Machine-learning estimates, not calculations

formula & theory & remark & work of separation [J/m²] \\
\hline
TiSi$_2$(021) (Cmcm)/fluorite-type RaF$_2$(111) stack & ML-r²SCAN+rVV10 & this method failed a lab check: work of separation & 1.03 \\
hexagonal LaZn$_5$(0001)/bcc Cr(111) stack & ML-r²SCAN+rVV10 & - & 3.22 \\
orthorhombic Ba$_2$ZnAs$_2$(010)/orthorhombic Ag$_2$SiO$_3$(001) stack & ML-r²SCAN+rVV10 & - & 1.86 \\
zircon-type CaCrO$_4$(101)/tetragonal AlGaAs$_2$(100) [zincblende (110)] stack & ML-r²SCAN+rVV10 & - & 0.91 \\